Surrogate-model predictions

ML-predicted HSE06 predicts that an extra Na atom between lattice sites immediately neighbouring an interstitial O atom in o-HfO2 (Pca21) (remark: shallow levels aren't counted) has a transition level below conduction band (+1/-1) of 4.01 eV.